# Machine-learning estimates for real and hypothetical materials

At the ML-DFT (r2SCAN) level, CrZrAs2 (P2/m) shows a reflectance at the local minimum of the reflection spectrum of 40.3 %. At the ML-DFT (r2SCAN) level, MoNiC (P-62m) shows a reflectance at the local minimum of the reflection spectrum of 48.3 %. At the ML-DFT (r2SCAN) level, TiVNb2 (F-43m) shows a reflectance at the local minimum of the reflection spectrum of 50.3 %. According to ML-DFT (r2SCAN), CaHg (Pm-3m) has a reflectance at the local minimum of the reflection spectrum of 48.9 %. At the ML-DFT (r2SCAN) level, PrGa (Cmmm) shows a reflectance at the local minimum of the reflection spectrum of 47.6 %. At the ML-DFT (r2SCAN) level, SrRhPtGa2 (I-4m2) shows a reflectance at the local minimum of the reflection spectrum of 49.0 %. At the ML-DFT (r2SCAN) level, Er3Si4Al7 (C2/m) shows a reflectance at the local minimum of the reflection spectrum of 58.7 %. According to ML-DFT (r2SCAN), ordered Zn1.5Cd1.5GeN (Pm-3m) has a reflectance at the local minimum of the reflection spectrum of 38.0 %. According to ML-DFT (r2SCAN), TiNbVSn (P4/nmm) has a reflectance at the local minimum of the reflection spectrum of 50.1 %. According to ML-DFT (r2SCAN), MgHf2Pd9 (P4/mmm) has a reflectance at the local minimum of the reflection spectrum of 51.1 %. According to ML-r²SCAN+rVV10, Ag2PSe2 (R-3m) has a reflectance at the local minimum of the reflection spectrum of 31.9 %. According to ML-DFT (r2SCAN), Ga2FeSi (Fm-3m) has a reflectance at the local minimum of the reflection spectrum of 52.5 %. According to ML-DFT (r2SCAN), Ni2SnP (Pmmn) has a reflectance at the local minimum of the reflection spectrum of 46.3 %. At the ML-r²SCAN+rVV10 level, Sn6As2Te3S (R-3m) shows a reflectance at the local minimum of the reflection spectrum of 64.3 %. At the ML-DFT (r2SCAN) level, GaAg3ZnBe (Cmcm) shows a reflectance at the local minimum of the reflection spectrum of 67.0 %. According to ML-DFT (r2SCAN), HfNiGe8Ir6Rh6 (P-1) has a reflectance at the local minimum of the reflection spectrum of 46.9 %.